These notes report only estimates from a machine-learned model of what the named methods would give, not calculations or measurements. Some random noise has been added.

Q: What is the ML-r²SCAN separation energy per unit area (after relaxation, impurity kept on the side that minimizes the energy) for the Mo(110)/Fe2P-structured Pd2Si(10-11) interface with 1/3 ML of H (remark: not checked against measurements)? A: 2.5 J/m^2.
The ML-r²SCAN result for the relaxed work of separation (cost per unit area of detaching the film, with the impurity on the more favourable face) of Nb(110)/YB-terminated aluminium diboride-structured YB2(11-21) with 2.1e14 Mg atoms per square centimetre between film and substrate (remark: not checked against measurements) is about 2.7 J/m^2.
We consider an extra H atom between lattice sites bound to the vacancy-centred Zn3V cluster in diamond cubic silicon (Fd-3m) (remark: all defects neutral), for which the ML-HSE binding energy of the added interstitial is 2.3 eV.
If you need the bulk-to-interface transfer energy (dopant energy at the best interface site minus that in the semiconductor) for interstitial Al where ScGe (CrB type) meets Ge(111) (remark: an idealized interface), ML-r²SCAN gives -1.7 eV.
